compound, space group, functional, C12 [GPa]
Mg2TeGaO6, C2/m, ML-r²SCAN, 84
YInCuSn, F-43m, ML-r²SCAN, 56
La6Y4Mg15Cu5, C2/m, ML-r²SCAN, 31
AlTaRu2, P4/mmm, ML-r²SCAN, 155
Cd3Cr3Sn2O16, Cm, ML-r²SCAN+U, 54
SrRbZnF6, C2/c, ML-r²SCAN, 37
Sc7BiSe2S10, P3m1, ML-r²SCAN+rVV10 and PBEsol+U, 37
CaCoRuO5, P-1, ML-r²SCAN+U, 76
NiMgSi, P4/nmm, ML-r²SCAN, 56
Rb3AlAs3O8, P1, ML-r²SCAN+rVV10, 23
SrPt2Ge2C, P3m1, ML-r²SCAN, 96
Ba8V5Se, I-4, ML-r²SCAN+rVV10, 12
NbGa5GeS7, C2/m, ML-r²SCAN, 19
Cu3GaCr8Se16, R3m, ML-r²SCAN, 58
LuNiBC, P4/nmm, ML-r²SCAN, 133
C4H10SrN2O10, C2/c, ML-r²SCAN+rVV10, 20